# Learned estimates of DFT results for real and hypothetical materials (not calculations)

Within ML-DFT (r2SCAN), the largely disordered AlBa–ZrO$_2$ interface, interfacial oxygen 7 nm⁻² (remark: a learned potential made the glass) is found to have a unrelaxed work of separation of 3.00 J/m².
Li on Sr's site in Sr2AlGeP (P21/m) (in the growth that favours it most) was studied in ML-r2SCAN+rVV10 with HSE06 band edges (remark: further charges may be stable), where its formation energy with Fermi level in mid gap equals 1.64 eV.
Within ML-r2SCAN+rVV10, R$\bar{3}$m Bi$_2$Te$_2$Se(0001) with a Fm$\bar{3}$m Cu(111) overlayer, fit 2 (remark: this method failed a lab check) is found to have a work of separation of 0.91 J/m².
Pnma Pd3B(001) on P42/nmc ZrO2(100) was studied in ML-r2SCAN+rVV10 (remark: this method failed a lab check), where its work of separation equals 1.51 J/m².